formula  space group  system  theory  ΔH_sol (elemental solute reference) [eV]
Ge  P63/mmc  dilute Y solute  ML-r²SCAN  0.4
Ta  Im-3m  dilute Fe solute  ML-r²SCAN  0.4
Ag  -  Mo in dilute solid solution  ML-r²SCAN  2.6
Bi  R-3m  Mn in dilute solid solution  ML-r²SCAN+rVV10  1.0